* Al5Sn4 (space group C2), (100) surface: an ML model of the study of adsorption in HSE06+D4 (starting from r²SCAN's structures) S* adsorption energy ΔE_ads (hybrid DFT, HSE06+D4) -1.45 eV
* Ag2HgSnTe4 (space group I-4), (312) surface: an ML model of the study of adsorption in HSE06+D4 (starting from r²SCAN's structures) HSE06-D4 adsorption energy of CO -0.32 eV
* SrCaAg2 (space group Pmma), (001) surface: ML-RPBE H adsorption energy (RPBE) -0.22 eV
* Ca9Nb7O24 (space group R-3), (0001) surface: ML-RPBE O adsorption energy (RPBE) 0.55 eV